Values estimated by a neural network for known or invented materials (not first-principles results):

CdZn4Se3 [P2/c]
functional: ML-DFT-r2SCAN
intrinsic resistivity at 300 K: 71 μΩ cm

LaSbTe3 [P21/c]
functional: ML-DFT-r2SCAN
G: 12.8 GPa

Ca3VN3 [Cmcm], interstitial H, in the growth that favours it most
functional: ML-r2SCAN with HSE06 band edges
remark: further charges may be stable
defect formation energy at mid-gap: 0.72 eV

K2Cd(SO3)2 [R-3m]
functional: ML-DFT-r2SCAN
static dielectric constant ε_0: 8.5

Bi7As9O23 [P1], (1 0 0) slab
functional: ML-DFT-r2SCAN
ionization potential: 5.41 eV

Lu5GaS9 [P-1], Zr on Lu's site
functional: ML-DD-RSH-CAM
remark: further charges may be stable
ε(+1/0) − E_v: 2.63 eV

Cr3TaB8 [Pm]
functional: ML-DFT-r2SCAN
bulk modulus: 265 GPa

FeMg4Ga [C2/m], (3 1 0) slab
functional: ML-DFT-r2SCAN
energy of sulfur adsorption with the regularized-restored SCAN (r²SCAN) functional: -2.40 eV

Ba2HoAsO6 [Fm-3m]
functional: ML-DFT-r2SCAN
remark: 4f levels left out
estimated band gap: 4.30 eV

GaSb0.4375As0.5625/In0.5625Al0.1875Ga0.25As heterojunction, coherently strained to (001)-oriented Al0.875Ga0.125As
functional: ML-HSE06 with spin–orbit coupling
remark: this method failed a lab check
valence band offset of the first layer with respect to the second layer: 0.49 eV

Zn4SnO5 [P21]
functional: ML-r2SCAN+rVV10
hole mass: 2.01 m0

SrNbBi [F-43m]
functional: ML-DFT-r2SCAN
intrinsic resistivity at 300 K: 92 μΩ cm